| crystal | functional | remark | work of separation W_sep [J/m²] |
|---|---|---|---|
| Nb(110)/Sc2Si2O7(110) | ML-r2SCAN+rVV10 | this method failed a lab check | 1.5 |
| Ni(001) on Ti2N(101) (anti-rutile structure) | ML-r2SCAN+rVV10 | this method failed a lab check | 3.9 |
| Sr(111)/Ta2O5(111) | ML-r2SCAN+rVV10 | this method failed a lab check | 1.7 |
| Ce(001) on TiO2(100) (rutile structure) | ML-r2SCAN+rVV10 | this method failed a lab check | 2.1 |
| Ni(001)/BeO(11−20) | ML-r2SCAN+rVV10 | this method failed a lab check | 1.1 |
| V(110)/corundum-structured Ga2O3(11−20) | ML-r2SCAN+rVV10 | this method failed a lab check | 3.8 |
| Pb(001)/La2SiO5(−101) | ML-r2SCAN+rVV10 | this method failed a lab check | 0.4 |
| CuZn(110)/MoSi2(110) | ML-r2SCAN+rVV10 | this method failed a lab check | 3.0 |
| CuAu(101) on HfC(110) (rock salt structure) | ML-r2SCAN+rVV10 | this method failed a lab check | 3.3 |
| Pd(001)/HfSi2(101) | ML-r2SCAN+rVV10 | this method failed a lab check | 4.5 |
| Cu3Au(111) on IrO2(100) (rutile structure) | ML-r2SCAN+rVV10 | this method failed a lab check | 2.3 |
| Re(0001)/B-terminated HfB2(0001) | ML-r2SCAN+rVV10 | this method failed a lab check | 5.6 |
| Na(110)/InTaO4(010) | ML-r2SCAN+rVV10 | this method failed a lab check | 1.3 |
| TiN(001)/NbC(110) | ML-r2SCAN+rVV10 | this method failed a lab check | 2.7 |
| Pt(111)/YAlO3(010) | ML-r2SCAN+rVV10 | this method failed a lab check | 1.9 |
| AgMg(110)/TaSi2(11−21) | ML-r2SCAN+rVV10 | this method failed a lab check | 2.2 |